Machine-learning estimates, not calculations

* Ni$_{3}$Se$_{2}$(01$\bar{1}$2) [R32] on a HoRh(100) [Pm$\bar{3}$m] substrate: ML-estimated r2SCAN+rVV10 work of separation 2.86 J/m²
* NbRh$_{3}$(111) [Pm$\bar{3}$m] on an Ir(110) [Fm$\bar{3}$m] substrate: ML-estimated r2SCAN+rVV10 work of separation 5.13 J/m²
* TiSi(110) [Pnma] on a MgGeO$_{3}$(11$\bar{1}$) [C2/c] substrate: ML-estimated r2SCAN+rVV10 (remark: this method failed a lab check: work of separation) work of separation 1.67 J/m²
* PdHg(110) [P4/mmm] on a Nb$_{5}$Te$_{4}$(110) [I4/m] substrate: ML-estimated r2SCAN+rVV10 work of separation 1.01 J/m²
* ZrS$_{2}$(0001) [P$\bar{3}$m1] on a CeO$_{2}$(111) [Fm$\bar{3}$m] substrate: ML-estimated r2SCAN+rVV10 work of separation 0.49 J/m²
* OsSb$_{2}$(110) [Pnnm] on a ZnAl$_{2}$O$_{4}$(110) [Fd$\bar{3}$m] substrate: ML-estimated r2SCAN+rVV10 work of separation 0.93 J/m²
* KSmS$_{2}$(10$\bar{1}$4) [R$\bar{3}$m] on a SnO$_{2}$(101) [P4$_{2}$/mnm] substrate: ML-estimated r2SCAN+rVV10 work of separation 0.98 J/m²
* MoP(10$\bar{1}$0) [P$\bar{6}$m2] on an Y$_{2}$BiO$_{2}$(101) [I4/mmm] substrate: ML-estimated r2SCAN+rVV10 work of separation 1.32 J/m²
* BiFeO$_{3}$(11$\bar{2}$0) [R3c] on a CaZrO$_{3}$(100) [Pnma] substrate: ML-estimated r2SCAN+rVV10 work of separation 2.81 J/m²
* TmMg(110) [Pm$\bar{3}$m] on a Ta$_{2}$C(01$\bar{1}$1) [P$\bar{3}$m1] substrate: ML-estimated r2SCAN+rVV10 work of separation 2.86 J/m²
* TaN(100) [Fm$\bar{3}$m] on a SrGa$_{4}$(103) [I4/mmm] substrate: ML-estimated r2SCAN+rVV10 work of separation 1.34 J/m²
* NbIr(110) [P4/mmm] on a HfIr$_{3}$(111) [Pm$\bar{3}$m] substrate: ML-estimated r2SCAN+rVV10 work of separation 5.55 J/m²
* YMg(100) [Pm$\bar{3}$m] on a Ru$_{4}$Si$_{3}$(001) [Pnma] substrate: ML-estimated r2SCAN+rVV10 work of separation 3.26 J/m²
* Li(100) [Im$\bar{3}$m] on a Hf$_{5}$Te$_{4}$(110) [I4/m] substrate: ML-estimated r2SCAN+rVV10 work of separation 0.93 J/m²
* W$_{2}$C(010) [Pbcn] on a MgB$_{2}$(0001) [P6/mmm] substrate: ML-estimated r2SCAN+rVV10 work of separation 5.31 J/m²
* LaSb(100) [Fm$\bar{3}$m] on a SrGa$_{4}$O$_{7}$(001) [C2/c] substrate: ML-estimated r2SCAN+rVV10 (remark: this method failed a lab check: work of separation) work of separation 1.11 J/m²
* Ni(110) [Fm$\bar{3}$m] on a CdSe(11$\bar{2}$0) [P6$_{3}$mc] substrate: ML-estimated r2SCAN+rVV10 (remark: this method failed a lab check: work of separation) work of separation 1.95 J/m²
* ScB$_{12}$(111) [Fm$\bar{3}$m] on a SrPd$_{5}$(10$\bar{1}$0) [P6/mmm] substrate: ML-estimated r2SCAN+rVV10 work of separation 3.97 J/m²
* HfSiS(001) [P4/nmm] on a ZnGeO$_{3}$(0001) [R$\bar{3}$] substrate: ML-estimated r2SCAN+rVV10 (remark: this method failed a lab check: work of separation) work of separation 0.51 J/m²
* ScF$_{3}$(110) [Pm$\bar{3}$m] on a Ba$_{3}$As$_{2}$O$_{8}$(01$\bar{1}$2) [R$\bar{3}$m] substrate: ML-estimated r2SCAN+rVV10 work of separation 1.18 J/m²
* NiSi$_{2}$(110) [Fm$\bar{3}$m] on a HgCdTe$_{2}$(100) [P$\bar{4}$m2] [zincblende (110)] substrate: ML-estimated r2SCAN+rVV10 (remark: this method failed a lab check: work of separation) work of separation 0.67 J/m²
* NbB$_{2}$(10$\bar{1}$1) [P6/mmm] on a Ti$_{2}$AlN(0001) [P6$_{3}$/mmc] substrate: ML-estimated r2SCAN+rVV10 work of separation 4.69 J/m²
* Si(100) [Fd$\bar{3}$m] on a Ba$_{2}$BiSbO$_{6}$(01$\bar{1}$2) [R$\bar{3}$] substrate: ML-estimated r2SCAN+rVV10 work of separation 1.45 J/m²
* Pd$_{3}$Sn(110) [Pm$\bar{3}$m] on a VTc(110) [Pm$\bar{3}$m] substrate: ML-estimated r2SCAN+rVV10 work of separation 3.72 J/m²